Estimated by a model fitted to DFT

beta-silicon nitride (space group #176), pair made of the vanadium interstitial and a phosphorus dopant on a nitrogen site / ML-estimated HSE06 / E_bind (p-type limit, EF = Ev, energy released on pairing) -0.53 eV
diamond cubic silicon, hydrogen–chlorine defect pair (H_i–Cl_Si) / ML-estimated HSE06 / E_bind (n-type limit, EF = Ec, energy released on pairing) 1.92 eV
rutile titanium dioxide, migration of the palladium interstitial, q = +4 / ML-r²SCAN / migration barrier 1.56 eV
m-zirconium dioxide, barium–aluminum defect pair (BaZr–AlZr) / ML-estimated HSE06 (remark: shallow levels aren't counted) / (-/3-) CTL above the VBM 2.25 eV
CuAu-type InGaAs2, titanium–iron defect pair (TiIn–FeIn), long-range-ordered alloy / surrogate HSE06 / E_bind ((Fe_In–Ti_In)^+ from Fe_In^0 + Ti_In^+, energy released on pairing) 0.04 eV
h-boron nitride, nickel–carbon defect pair (Ni_i–C_N) / ML-estimated HSE06 / E_bind ((C_N–Ni_i)^+ from C_N^0 + Ni_i^+, energy released on pairing) 1.87 eV
cubic gallium arsenide, chlorine–oxygen defect pair (Cl_i–O_As) / estimated HSE06 (remark: shallow levels aren't counted) / (2+/0) CTL above the VBM 0.18 eV
wurtzite zinc oxide, migration of the boron interstitial, q = +1 / ML-predicted r²SCAN / migration barrier 1.13 eV
4H-silicon carbide (space group #186), vacancy–zirconium defect pair (VC–ZrC) / surrogate HSE06 (remark: shallow levels aren't counted) / (+/0) CTL above the VBM 1.62 eV
AlN (space group P63mc), Si migration by the interstitial mechanism, wurtzite, charge +2 / surrogate r²SCAN / migration barrier 1.2 eV
SnO2 (space group P42/mnm), Fe migration by the interstitial mechanism, rutile, charge 0 / ML-predicted HSE06 / migration barrier 0.3 eV
monoclinic hafnia, selenium–rhenium defect pair (SeO–ReHf) / ML-predicted HSE06 / E_bind ((Re_Hf–Se_O)^0 from Re_Hf^0 + Se_O^0, energy released on pairing) 0.79 eV
β-gallium(III) oxide, beryllium–germanium defect pair (Be_i–Ge_Ga) / ML-predicted HSE06 / E_bind ((Ge_Ga–Be_i)^3+ from Ge_Ga^+ + Be_i^2+, energy released on pairing) -0.7 eV
zinc-blende gallium antimonide, yttrium–fluorine defect pair (YGa–FSb) / surrogate HSE06 / E_bind ((F_Sb–Y_Ga)^2+ from F_Sb^2+ + Y_Ga^0, energy released on pairing) 0.91 eV
zinc-blende SiGe (space group #216), fluorine–indium defect pair (F_i–In_Ge), long-range-ordered alloy / ML-predicted HSE06 (remark: shallow levels aren't counted) / (0/2-) CTL above the VBM 0.77 eV
diamond-cubic germanium, V_Ge-mediated Pd_Ge diffusion, q = +1 / ML-predicted r²SCAN / migration barrier 0.94 eV
IGZO (space group #10), hafnium–iron defect pair (HfZn–FeGa), long-range-ordered alloy / ML-HSE06 / E_bind ((Fe_Ga–Hf_Zn)^+ from Fe_Ga^- + Hf_Zn^2+, energy released on pairing) 0.93 eV
HfZrO4 (space group Pc), Ar migration by the interstitial mechanism, ordered ferroelectric, charge 0 / estimated r²SCAN / migration barrier 1.34 eV
AlAs (space group F-43m), Ga migration by the interstitial mechanism, zinc-blende, charge +1 / ML-r²SCAN / migration barrier 1.23 eV
sapphire (aluminum oxide), chlorine–arsenic defect pair (ClO–AsO) / ML-predicted HSE06 (remark: shallow levels aren't counted) / (5+/4+) CTL above the VBM 0.24 eV
zinc-blende gallium phosphide, tin–silicon defect pair (SnGa–SiGa) / ML-estimated HSE06 / E_bind (neutral defects, energy released on pairing) -0.31 eV
wurtzite gallium nitride (space group #186), zirconium–carbon defect pair (ZrGa–CN) / ML-HSE06 / E_bind ((C_N–Zr_Ga)^0 from C_N^- + Zr_Ga^+, energy released on pairing) 0.5 eV
cubic zinc telluride, titanium–selenium defect pair (TiZn–SeTe) / estimated HSE06 (remark: shallow levels aren't counted) / (+/0) CTL below the CBM 1.53 eV
hexagonal lanthana (space group #164), tellurium–boron defect pair (TeO–BLa) / estimated HSE06 / E_bind ((B_La–Te_O)^8+ from B_La^2+ + Te_O^6+, energy released on pairing) 2.47 eV
carbon (space group #227), beryllium–germanium defect pair (Be_i–Ge_C) / ML-estimated HSE06 / E_bind (neutral defects, energy released on pairing) 0.07 eV
garnet YAG, migration of the iron interstitial, q = +1 / ML-predicted HSE06 / migration barrier 0.49 eV
tungstenite (tungsten disulfide) (space group #194), oxygen–rhenium defect pair (O_i–Re_W) / estimated HSE06 / E_bind ((Re_W–O_i)^+ from Re_W^+ + O_i^0, energy released on pairing) 0.19 eV
c-indium(III) oxide, vacancy–carbon defect pair (VIn–CIn) / ML-estimated HSE06 / E_bind ((C_In–V_In)^2+ from C_In^+ + V_In^+, energy released on pairing) 1.26 eV
MgO (space group Fm-3m), Y migration by the interstitial mechanism, rock-salt, charge +1 / ML-r²SCAN / migration barrier 1.35 eV
zinc-blende ZnS, migration of the barium interstitial, q = +2 / estimated r²SCAN / migration barrier 0.99 eV
zinc-blende ZnSe, migration of the titanium interstitial, q = +2 / ML-estimated r²SCAN / migration barrier 1.24 eV
sinoite (disilicon dinitride oxide), lithium–fluorine defect pair (LiSi–FO) / ML-estimated HSE06 (remark: shallow levels aren't counted) / (2-/4-) CTL above the VBM 6.39 eV